Estimates, from a fitted model

ML-estimated forbidden gap [eV]:
potassium indium tin sulfide (K<sub>3</sub>In<sub>3</sub>Sn<sub>7</sub>S<sub>20</sub>), 2.2
aluminum indium phosphide (Al<sub>0.33</sub>In<sub>0.67</sub>P), 2.2
silver potassium oxide (Ag<sub>1.6</sub>K<sub>0.4</sub>O), 1.7
indium sulfide (In<sub>5</sub>S<sub>6</sub>), 0.80
La2TbMo3N9, 1.4
TeO, 2.2